Ti4AgPt [C2/m] by ML-r2SCAN → Pugh's ratio B/G 2.30